ML-r2SCAN with hybrid band edges predicts that the Ge/a-Zr<sub>0.9</sub>Al<sub>0.1</sub>O<sub>1.95</sub> interface (remark: a learned potential made the glass; this method failed a lab check) has a conduction band discontinuity ΔE<sub>c</sub> (positive if higher in Zr<sub>0.9</sub>Al<sub>0.1</sub>O<sub>1.95</sub>) of 2.20 eV.